Surrogate-model predictions

zinc blende InP in F-43m, pair made of a Lu-for-In substitution and a S-for-P substitution / ML-predicted DFT-HSE06 / complex binding energy (positive means attraction) for $\mathrm{Lu_{In}}^{0}$ + $\mathrm{S_{P}}^{+1}$ ⇌ ($\mathrm{Lu_{In}}$–$\mathrm{S_{P}}$)$^{+1}$ 0.12 eV
alpha-quartz SiO$_2$ in P3$_2$21, pair made of a Sc-for-Si substitution and a Zn-for-Si substitution / ML-DFT-HSE06 / complex binding energy (positive means attraction) for $\mathrm{Sc_{Si}}^{0}$ + $\mathrm{Zn_{Si}}^{0}$ ⇌ ($\mathrm{Sc_{Si}}$–$\mathrm{Zn_{Si}}$)$^{0}$ 1.64 eV
monoclinic HfO$_2$ in P2$_1$/c, pair made of a S-for-O substitution and an interstitial C atom / ML-DFT-HSE06 (remark: shallow levels aren't counted) / charge-state transition level (−2/−3) under the CBM 0.38 eV
HfZrO$_4$ in Pc, pair made of a C-for-Zr substitution and a Sb-for-Hf substitution, ordered arrangement of the alloy atoms / ML-DFT-HSE06 / complex binding energy (positive means attraction) for $\mathrm{C_{Zr}}^{0}$ + $\mathrm{Sb_{Hf}}^{-1}$ ⇌ ($\mathrm{C_{Zr}}$–$\mathrm{Sb_{Hf}}$)$^{-1}$ 1.02 eV
In$_2$O$_3$ in Ia-3, interstitial Mn ($\mathrm{Mn_{i}}$) diffusion, bixbyite, charge state +1 / ML-predicted DFT-r2SCAN / migration barrier 0.85 eV
baddeleyite (ZrO$_2$), pair made of a C-for-Zr substitution and a Cl-for-O substitution / ML-estimated DFT-HSE06 (remark: shallow levels aren't counted) / charge-state transition level (+1/−1) referenced to the VBM 4.05 eV
2H-WS$_2$, pair made of a Si-for-W substitution and a vacancy on the W sublattice / ML-DFT-HSE06 (remark: shallow levels aren't counted) / charge-state transition level (−1/−2) under the CBM 0.87 eV
molybdenite (MoS$_2$) in P6$_3$/mmc, pair made of a Ge-for-Mo substitution and a Se-for-S substitution / estimated DFT-HSE06 (remark: shallow levels aren't counted) / charge-state transition level (−1/−2) under the CBM 0.64 eV